Machine-learning estimates, not calculations

| Crystal | Theory | Remark | Work of separation [J m-2] |
|---|---|---|---|
| cubic YSe(100) on top of cubic BP(100) | surrogate r2SCAN+rVV10 | this method failed a lab check: work of separation | 1.67 |
| I213 Hg3S2Cl2(100) on Pm-3m CsPbCl3(100) | surrogate r2SCAN+rVV10 | - | 0.37 |
| orthorhombic BiCuS2(001) on top of hexagonal YCuO2(11-22) | surrogate r2SCAN+rVV10 | - | 0.87 |
| cubic Ti3InN(100) on top of tetragonal LaOF(100) | surrogate r2SCAN+rVV10 | this method failed a lab check: work of separation | 1.27 |
| Hf(0001) on Y-ended YB2(11−21) (aluminium diboride structure) | surrogate r2SCAN+rVV10 | this method has passed no lab check, and failed one on pairs that react | 2.36 |
| cubic SrTl(110) on top of rhombohedral ZrCl2(0001) | surrogate r2SCAN+rVV10 | this method failed a lab check: work of separation | 0.27 |
| hexagonal WC(10-10) on top of triclinic HfZrO4(110) [baddeleyite (110)] | surrogate r2SCAN+rVV10 | this method failed a lab check: work of separation | 1.47 |
| trigonal Ta2C(01-11) on top of rhombohedral SrNiF6(11-20) | surrogate r2SCAN+rVV10 | this method failed a lab check: work of separation | 4.55 |
| rhombohedral Ni3Se2(10-11) on top of cubic SnTe(100) | surrogate r2SCAN+rVV10 | this method failed a lab check: work of separation | 0.57 |
| P6/mmm CoSn(0001) on Pm-3m TmTl(111) | surrogate r2SCAN+rVV10 | - | 3.03 |
| tetragonal BaTiO3(110) on top of tetragonal LaOF(001) | surrogate r2SCAN+rVV10 | - | 1.65 |
| Pmn21 Ag3PS4(100) on F-43m InSb(110) | surrogate r2SCAN+rVV10 | - | 0.65 |